Neural-network predictions for known or invented materials (not first-principles results):

1. Ba₃CaSbNO [I2₁3, No. 199]: ML-r²SCAN+rVV10 shifted to the HSE06 gap refractive index at long wavelengths 2.7
2. GeCl₄ [P2₁/c, No. 14]: ML-r²SCAN+rVV10 shifted to the HSE06 gap refractive index at long wavelengths 1.7
3. ZnCr₂S₄ [Fd3̄m, No. 227]: ML-r²SCAN shifted to the HSE06 gap refractive index at long wavelengths 2.8
4. CeAlH2Cl4 [Cmc21]: ML-r²SCAN+rVV10 shifted to the HSE06 gap refractive index at long wavelengths 1.7
5. BaMn(PO₄)NF [P2₁/c, No. 14]: ML-r²SCAN+U shifted to the HSE06 gap refractive index at long wavelengths 1.8
6. Cr₃SeSBr₃Cl₃ [C2/m, No. 12]: ML-r²SCAN+rVV10 shifted to the HSE06 gap refractive index at long wavelengths 2.4
7. Na6O(TeO4)2 [Fm-3m]: ML-r²SCAN shifted to the HSE06 gap refractive index at long wavelengths 1.7
8. Na₂PbF₄ [Pbam, No. 55]: ML-r²SCAN shifted to the HSE06 gap with spin–orbit coupling refractive index at long wavelengths 1.60
9. Cs₃TlHf₂S₆ [C2/m, No. 12]: ML-r²SCAN+rVV10 shifted to the HSE06 gap refractive index at long wavelengths 2.4
10. PbSe₂ [Pnnm, No. 58]: ML-r²SCAN shifted to the HSE06 gap with spin–orbit coupling refractive index at long wavelengths 3.6
11. BaMg₂F₆ [P3̄1m, No. 162]: ML-r²SCAN shifted to the HSE06 gap refractive index at long wavelengths 1.40
12. ordered Mg₀.₅Zn₀.₅Se₀.₁₂₅S₀.₈₇₅ [P3̄c1, No. 165]: ML-r²SCAN shifted to the HSE06 gap refractive index at long wavelengths 2.3
13. Mg₆Cd₃NiO₁₃ [Imma, No. 74]: ML-r²SCAN+U shifted to the HSE06 gap refractive index at long wavelengths 2.2
14. ZnTiWO₆ [C2/c, No. 15]: ML-r²SCAN shifted to the HSE06 gap refractive index at long wavelengths 2.3
15. MgCr₂S₄ [Fd3̄m, No. 227]: ML-r²SCAN shifted to the HSE06 gap refractive index at long wavelengths 2.6
16. CeGdO₂Br₂ [P4mm, No. 99]: ML-r²SCAN+rVV10 shifted to the HSE06 gap refractive index at long wavelengths 1.9
17. Zr11VO24 [Pmm2]: ML-r²SCAN shifted to the HSE06 gap refractive index at long wavelengths 2.1
18. FeAl2Se4 [P-42m]: ML-r²SCAN shifted to the HSE06 gap refractive index at long wavelengths 2.3
19. Ag3PaGe2S6 [C2/m]: ML-r²SCAN+rVV10 shifted to the HSE06 gap refractive index at long wavelengths 3.1
20. C₄H₈PCuOS [P2₁/c, No. 14]: ML-r²SCAN+rVV10 shifted to the HSE06 gap refractive index at long wavelengths 1.8
21. TlGaUCl₆ [P3̄1c, No. 163]: ML-r²SCAN+U shifted to the HSE06 gap refractive index at long wavelengths 1.8
22. Rb₃YSn₂Te₆ [C2/m, No. 12]: ML-r²SCAN+rVV10 shifted to the HSE06 gap refractive index at long wavelengths 3.2
23. SrAgP [P6₃/mmc, No. 194]: ML-r²SCAN+rVV10 shifted to the HSE06 gap refractive index at long wavelengths 3.2
24. Ag₁₅Ta₂V₃S₂₀ [P4̄2m, No. 111]: ML-r²SCAN+rVV10 shifted to the HSE06 gap refractive index at long wavelengths 2.4